# A fitted model's guesses for possibly hypothetical materials (not first-principles results)

We ran ML-r2SCAN+U on monoclinic Mn₂CuCaO₆ (C2/m, No. 12) (remark: without LO-TO splitting) and found that its highest-frequency Γ mode without LO–TO splitting is 658 1/cm. We ran ML-r2SCAN on LiCaYMoO6 (P-3m1) (remark: without LO-TO splitting) and found that its highest-frequency Γ mode without LO–TO splitting is 835 1/cm. We ran ML-r2SCAN on Mg2SnGeAs2P2 (Cc) (remark: without LO-TO splitting) and found that its highest-frequency Γ mode without LO–TO splitting is 364 1/cm. We ran ML-r2SCAN on triclinic Zr₃Y₄O₁₂ (P1̄, No. 2) (remark: without LO-TO splitting) and found that its highest-frequency Γ mode without LO–TO splitting is 708 1/cm. When hexagonal ZrB (P6̄m2, No. 187) is calculated with ML-r2SCAN (remark: without LO-TO splitting), the highest-frequency Γ mode without LO–TO splitting is 629 1/cm. When orthorhombic ScFeInO₄ (Imma, No. 74) is calculated with ML-r2SCAN+U (remark: without LO-TO splitting), the highest-frequency Γ mode without LO–TO splitting is 625 1/cm. When tetragonal AuCs₂Si (I4̄2m, No. 121) is calculated with ML-r2SCAN (remark: without LO-TO splitting), the highest-frequency Γ mode without LO–TO splitting is 370 1/cm. When triclinic Rb₂UO₂Br₄·2H₂O (P1̄, No. 2) is calculated with ML-r2SCAN (remark: without LO-TO splitting), the highest-frequency Γ mode without LO–TO splitting is 3666 1/cm. We ran ML-r2SCAN+rVV10 on N7H5NaO5S (P1) (remark: without LO-TO splitting) and found that its highest-frequency Γ mode without LO–TO splitting is 3517 1/cm. When rhombohedral Ca₂NF (R3m, No. 160) is calculated with ML-r2SCAN (remark: without LO-TO splitting), the highest-frequency Γ mode without LO–TO splitting is 495 1/cm. When monoclinic Mg₉Sr₃Po₈S₄ (C2/c, No. 15) is calculated with ML-r2SCAN (remark: without LO-TO splitting), the highest-frequency Γ mode without LO–TO splitting is 379 1/cm. We ran ML-r2SCAN+U on Ti(SeO3)2 (Pnma) (remark: without LO-TO splitting) and found that its highest-frequency Γ mode without LO–TO splitting is 939 1/cm. When trigonal Ni₃MgS₃ (P3̄1m, No. 162) is calculated with ML-r2SCAN (remark: without LO-TO splitting), the highest-frequency Γ mode without LO–TO splitting is 366 1/cm. We ran ML-r2SCAN+U on rhombohedral PoFe₃S₂O₁₄H₆ (R3̄m, No. 166) (remark: without LO-TO splitting) and found that its highest-frequency Γ mode without LO–TO splitting is 3733 1/cm. We ran ML-r2SCAN+rVV10 on NaLaSiSe4 (P21) (remark: without LO-TO splitting) and found that its highest-frequency Γ mode without LO–TO splitting is 452 1/cm. We ran ML-r2SCAN on SrMgSF2 (P-3m1) (remark: without LO-TO splitting) and found that its highest-frequency Γ mode without LO–TO splitting is 445 1/cm. We ran ML-r2SCAN on trigonal Bi₃TlSi₆O₁₈ (P3, No. 143) (remark: without LO-TO splitting) and found that its highest-frequency Γ mode without LO–TO splitting is 1118 1/cm. We ran ML-HSEsol on orthorhombic Cd₂GeO₄ (Pnma, No. 62) (remark: without LO-TO splitting) and found that its highest-frequency Γ mode without LO–TO splitting is 812 1/cm. When monoclinic NbAlSr₂O₆ (P2₁/c, No. 14) is calculated with ML-r2SCAN (remark: without LO-TO splitting), the highest-frequency Γ mode without LO–TO splitting is 854 1/cm. When cubic Zn₃Al₂AcCa₉ (Fm3̄m, No. 225) is calculated with ML-r2SCAN (remark: without LO-TO splitting), the highest-frequency Γ mode without LO–TO splitting is 237 1/cm. We ran ML-r2SCAN on trigonal Ti₂GaAgO₆ (P3̄1m, No. 162) (remark: without LO-TO splitting) and found that its highest-frequency Γ mode without LO–TO splitting is 693 1/cm. We ran ML-r2SCANh on hexagonal Sc₂RaO₄ (P6₃, No. 173) (remark: without LO-TO splitting) and found that its highest-frequency Γ mode without LO–TO splitting is 757 1/cm. We ran ML-r2SCAN on Sr3La3Si4Ge4 (P42/mnm) (remark: without LO-TO splitting) and found that its highest-frequency Γ mode without LO–TO splitting is 374 1/cm. We ran ML-r2SCAN+rVV10 on monoclinic GdSrCl₅ (C2/c, No. 15) (remark: without LO-TO splitting) and found that its highest-frequency Γ mode without LO–TO splitting is 268 1/cm. When orthorhombic In₆NaP₅S₁₀ (Pmm2, No. 25) is calculated with ML-r2SCAN (remark: without LO-TO splitting), the highest-frequency Γ mode without LO–TO splitting is 528 1/cm. When monoclinic Mo₂MgO₇ (P2₁/c, No. 14) is calculated with ML-r2SCAN (remark: without LO-TO splitting), the highest-frequency Γ mode without LO–TO splitting is 1020 1/cm. When orthorhombic AlLi₃Cl₄ (P2₁2₁2₁, No. 19) is calculated with ML-r2SCAN+U (remark: without LO-TO splitting), the highest-frequency Γ mode without LO–TO splitting is 462 1/cm. We ran ML-r2SCAN+rVV10 on hexagonal LaHg₃Se₄I (P6₃mc, No. 186) (remark: without LO-TO splitting) and found that its highest-frequency Γ mode without LO–TO splitting is 216 1/cm. When triclinic PtSnSrO₅ (P1̄, No. 2) is calculated with ML-r2SCAN (remark: without LO-TO splitting), the highest-frequency Γ mode without LO–TO splitting is 722 1/cm. We ran ML-r2SCANh on Mg2BeO3 (Pmn21) (remark: without LO-TO splitting) and found that its highest-frequency Γ mode without LO–TO splitting is 825 1/cm. We ran ML-r2SCAN on rhombohedral IrSrCl₆ (R3̄, No. 148) (remark: without LO-TO splitting) and found that its highest-frequency Γ mode without LO–TO splitting is 337 1/cm. We ran ML-r2SCAN+rVV10 on monoclinic ZrHg₃Se₂Br₆ (P2₁/c, No. 14) (remark: without LO-TO splitting) and found that its highest-frequency Γ mode without LO–TO splitting is 265 1/cm.